At the ML-HSE06 level, BaRhF5 (barium rhodium fluoride) (P21/c, monoclinic) shows a predicted Eg of 3.57 eV. According to ML-G0W0 with spin-orbit coupling, Rb2SrSnTe4 (I4/mmm) has a predicted Eg of 1.68 eV. According to ML-HSE06, LaSrRuBr6 (F-43m) has a predicted Eg of 1.74 eV. At the ML-GW (G0W0 from r2SCAN) level, Ba3ZrO5 (barium zirconium oxide) (P2/c, monoclinic) shows a predicted Eg of 5.00 eV. At the ML-HSE06 level, Al4FeNb3O12 (aluminum iron niobium oxide) (Pm-3m, cubic) shows a predicted Eg of 0.26 eV. According to ML-HSE06, Ba4La3CuIrO13 (C2/m, monoclinic) has a predicted Eg of 1.37 eV. According to ML-HSE06, Ba2OCl2 (P-1, triclinic) has a predicted Eg of 4.73 eV. According to ML-HSE06, Sr4CaZnMo2O12 (R-3m, rhombohedral) has a predicted Eg of 3.31 eV. According to ML-HSE06, Zn2La2CoW2O12 (R-3m, rhombohedral) has a predicted Eg of 3.26 eV. At the ML-HSE06 level, Bi2MgSnO6 (bismuth magnesium tin oxide) (R3, rhombohedral) shows a predicted Eg of 4.23 eV. At the ML-HSE06 level, ordered LiGeSbSe1.5S1.5 (P-42m, tetragonal) shows a predicted Eg of 0.93 eV. According to ML-HSE06, Sr7Li7AsP8 (C2/m, monoclinic) has a predicted Eg of 1.06 eV. According to ML-HSE06, InMoO4F (C2/m) has a predicted Eg of 5.51 eV. At the ML-HSE06 level, ordered ZnP0.5As0.5 (P212121, orthorhombic) shows a predicted Eg of 1.19 eV. According to ML-DD-r2SCANH with spin-orbit coupling, PrY2In2GaN6 (Pna21, orthorhombic) (remark: 4f levels left out) has a predicted Eg of 2.50 eV. According to ML-HSE06, ordered Rb1.5Na0.5TlCl3 (R-3c, rhombohedral) has a predicted Eg of 4.76 eV. According to ML-DD-r2SCANH with spin-orbit coupling, NbHgSb2O8 (Cm) has a predicted Eg of 3.26 eV. At the ML-HSE06 level, Na4HfSe4 (Pnma) shows a predicted Eg of 3.62 eV. At the ML-HSE06 level, Ca3Sn2O7 (calcium tin oxide) (Cmc21, orthorhombic) shows a predicted Eg of 4.49 eV. According to ML-HSE06, Hf20H18N2O6 (I-43d, cubic) has a predicted Eg of 0.00 eV. According to ML-DD-r2SCANH with spin-orbit coupling, KRb2Al3O6 (potassium rubidium aluminum oxide) (C2/c, monoclinic) has a predicted Eg of 7.32 eV. According to ML-HSE06, Li3AgIn4Te4O4 (R3m, rhombohedral) has a predicted Eg of 0.31 eV. According to ML-HSE06, Np6In2C4Se5O (P4mm) has a predicted Eg of 0.00 eV. At the ML-GW (G0W0 from r2SCAN) level, ordered SnSe0.25S0.75 (Pmn21, orthorhombic) shows a predicted Eg of 1.20 eV.